Predictions of a model fitted to DFT for materials that may not exist (not first-principles results).

ML-HSE predicts that K6Rb3Li3Ta2S11 (P4/nmm) has a high-frequency relative permittivity of 3.3.
ML-r²SCAN gives AgCdGaTe3 (P-1) a r2SCAN-calculated ε_inf of 9.
ML-r²SCAN gives Cs3GdV2O8 (P-1) a r2SCAN-calculated ε_inf of 3.2.
ML-r²SCAN predicts that Mg3Ti2Ni3O10 (C2/m) has a high-frequency relative permittivity of 4.5.
ML-HSE predicts that Cs4GeO4 (Pnma) has a high-frequency relative permittivity of 2.9.
ML-HSE predicts that Ba3Y2MoO9 (C2/c) has a high-frequency relative permittivity of 4.2.
ML-r²SCAN gives Mg2Hg3SeS4 (P2_1) a high-frequency relative permittivity of 6.3.
ML-r²SCAN predicts that RbYO2 (Pbcm) has a high-frequency relative permittivity of 3.5.
ML-r²SCAN and HSE06 gives TlIn3F10 (Pmma) a high-frequency relative permittivity of 2.5.
ML-r²SCAN predicts that CdAl2Se4 (C2/m) has a r2SCAN-calculated ε_inf of 6.4.
ML-HSE predicts that Ga3AsS3 (Cm) has a high-frequency relative permittivity of 6.4.
ML-r²SCAN predicts that Y2Hf2O5S2 (P2_1) has a high-frequency relative permittivity of 5.0.
ML-HSE06, on the structure from r²SCAN+rVV10 gives SrRuH8 (I41/acd) an optical dielectric constant ε∞ calculated with HSE06 of 3.6.
ML-HSE gives BaMnMoO6 (P312) a high-frequency relative permittivity of 4.6.
ML-r²SCAN predicts that KMgH3 (P63/mmc) has a high-frequency relative permittivity of 3.2.
ML-r²SCAN+U+rVV10 and HSE06 predicts that C6H12MnO14As2 (P-1) has a high-frequency relative permittivity of 2.6.
ML-r²SCAN and r²SCAN+rVV10 gives Tl2Te2S (Imm2) a high-frequency relative permittivity of 13.
ML-r²SCAN predicts that BiSbTe4 (Cm) has a high-frequency relative permittivity of 25.
ML-r²SCAN predicts that Tb4Si3S12 (P2_1/c) has a r2SCAN-calculated ε_inf of 6.1.
ML-r²SCAN gives Pr2Bi6TeO15 (R3) a high-frequency relative permittivity of 5.3.
ML-r²SCAN predicts that CaMn2O4 (I4_1/a) has a high-frequency relative permittivity of 5.1.
ML-HSE predicts that RbScO2 (R-3c) has a high-frequency relative permittivity of 3.6.
ML-r²SCAN gives Li8Zn4Pd3PtSe12S4 (Pc) a high-frequency relative permittivity of 8.
ML-r²SCAN predicts that SrMg2N2 (I4/mcm) has a high-frequency relative permittivity of 5.3.
ML-HSE gives Ti2V(PO4)3 (P-1) a high-frequency relative permittivity of 3.8.
ML-HSE gives Sr6Zn7F26 (C2/m) a high-frequency relative permittivity of 2.2.
ML-HSE gives Sr3Ti5O12 (C2/c) a high-frequency relative permittivity of 4.8.
ML-r²SCAN gives Mg2HfO4 (P21/c) a high-frequency relative permittivity of 3.6.
ML-r²SCAN predicts that Au3Al5O12 (Ia-3d) has a r2SCAN-calculated ε_inf of 4.5.
ML-r²SCAN predicts that BeGa2GeN4 (Pc) has a r2SCAN-calculated ε_inf of 5.2.
ML-r²SCAN+U and HSE06 predicts that BeZnCr2W2O12 (P21) has a high-frequency relative permittivity of 5.9.
ML-r²SCAN predicts that SrIn2WO7 (P21/c) has a high-frequency relative permittivity of 4.5.